Surrogate-model predictions

ML-estimated hybrid DFT (HSE06) gives a lithium–iron defect pair (Li_i–Fe_Si) in zinc-blende SiC a pair binding energy for EF at the CBM (> 0 is attractive) of 0.31 eV.

ML-hybrid DFT (HSE06) predicts that a tungsten–silver defect pair (W_Zr–Ag_Zr) in monoclinic ZrO2 has a pair binding energy for Fermi level at the host's own trapped hole's level (> 0 is attractive) of 0.01 eV.

ML-estimated hybrid DFT (HSE06) gives the complex formed by an interstitial vanadium atom and an interstitial hydrogen atom in Si-I a pair binding energy for H_i^1- + vanadium_i^1+ ⇌ (H_i–vanadium_i)^0 (> 0 is attractive) of 1.86 eV.

ML-hybrid DFT (HSE06) gives an oxygen–magnesium defect pair (O_i–Mg_Hf) in monoclinic HfO2 in P2_1/c, No. 14 a pair binding energy for neutral pair from neutral constituents (> 0 is attractive) of 1.41 eV.

surrogate hybrid DFT (HSE06) predicts that a molybdenum–magnesium defect pair (Mo_Ga–Mg_Ga) in monoclinic Ga2O3 has a pair binding energy for neutral pair from neutral constituents (> 0 is attractive) of 2.84 eV.

surrogate hybrid DFT (HSE06) predicts that Al on Ga's site next to Sr on Ga's site in wurtzite GaN in P63mc has a pair binding energy for neutral pair from neutral constituents (> 0 is attractive) of 0.13 eV.

ML-predicted hybrid DFT (HSE06) gives a copper–nitrogen defect pair (Cu_i–N_O) in α-quartz SiO2 in P3_221, No. 154 a pair binding energy for N_O^1- + Cu_i^1+ ⇌ (N_O–Cu_i)^0 (> 0 is attractive) of 2.01 eV.

estimated hybrid DFT (HSE06) gives a zirconium–lithium defect pair (Zr_Y–Li_Y) in cubic Y2O3 a pair binding energy for Li_Y^2- + Zr_Y^0 ⇌ (Li_Y–Zr_Y)^2- (> 0 is attractive) of 0.29 eV.